1. LiAg3Hg2Ge2Te8 [Cc], 300 K: ML-r2SCAN+rVV10 frequency below which heat is carried (50%) 17.0 cm-1